Estimated by a model fitted to DFT

P2<sub>1</sub>3 RhSi(110) grown on Fm-3m PbTe(100) | ML-predicted r2SCAN+rVV10 (remark: this method failed a lab check: work of separation) | work of separation per unit area 0.9 J m⁻²
P4<sub>2</sub>/mnm CrO<sub>2</sub>(101) grown on F-43m SiC(110) | ML-predicted r2SCAN+rVV10 (remark: this method failed a lab check: work of separation) | work of separation per unit area 3.87 J m⁻²
P3121 IrGe4(0001) on Fd-3m LaRu2(111) | ML-predicted r2SCAN+rVV10 | work of separation per unit area 2.86 J m⁻²
I4<sub>1</sub>/amd Mo<sub>2</sub>N(101) grown on Fm-3m NiSi<sub>2</sub>(111) | ML-predicted r2SCAN+rVV10 | work of separation per unit area 4.28 J m⁻²
P6<sub>3</sub>/mmc AuSn(10-11) grown on Cmc2<sub>1</sub> Ag<sub>2</sub>GeS<sub>3</sub>(110) | ML-predicted r2SCAN+rVV10 (remark: this method failed a lab check: work of separation) | work of separation per unit area 0.88 J m⁻²
R-3m HgIn(11-20) on P-4m2 HgCdTe2(001) [zincblende (100)] | ML-predicted r2SCAN+rVV10 (remark: this method failed a lab check: work of separation) | work of separation per unit area 0.67 J m⁻²
Fd-3m LaPt2(100) on R-3m CdCN2(01-12) | ML-predicted r2SCAN+rVV10 (remark: this method failed a lab check: work of separation) | work of separation per unit area 1.45 J m⁻²
Cmcm SrSn(010) on Fd-3m YIr2(111) | ML-predicted r2SCAN+rVV10 | work of separation per unit area 2.23 J m⁻²
Im-3m Li(110) grown on Pm-3m LaAlO<sub>3</sub>(110) | ML-predicted r2SCAN+rVV10 (remark: this method failed a lab check: work of separation) | work of separation per unit area 1.48 J m⁻²
Pnnm NiSb<sub>2</sub>(010) grown on Pm-3m TbMg(100) | ML-predicted r2SCAN+rVV10 | work of separation per unit area 2.74 J m⁻²
P6<sub>3</sub>/mmc PtSn(10-10) grown on F-43m GaP(100) | ML-predicted r2SCAN+rVV10 (remark: this method failed a lab check: work of separation) | work of separation per unit area 1.73 J m⁻²
P63mc MoN(11-20) on P42/mnm TaO2(101) | ML-predicted r2SCAN+rVV10 | work of separation per unit area 3.5 J m⁻²
Pm-3m BaNbO<sub>3</sub>(100) grown on Cmcm TaB(010) | ML-predicted r2SCAN+rVV10 | work of separation per unit area 3.05 J m⁻²
R-3c ScBO<sub>3</sub>(10-14) grown on I-42m Ag<sub>2</sub>BaGeS<sub>4</sub>(001) | ML-predicted r2SCAN+rVV10 | work of separation per unit area 0.45 J m⁻²
I4/mcm Hf<sub>2</sub>Ge(112) grown on Pnma SrCO<sub>3</sub>(001) | ML-predicted r2SCAN+rVV10 (remark: this method failed a lab check: work of separation) | work of separation per unit area 1.44 J m⁻²
I4<sub>1</sub>/amd WB(001) grown on Pmc2<sub>1</sub> AlGaN<sub>2</sub>(010) [wurtzite (10-10)] | ML-predicted r2SCAN+rVV10 (remark: this method failed a lab check: work of separation) | work of separation per unit area 2.27 J m⁻²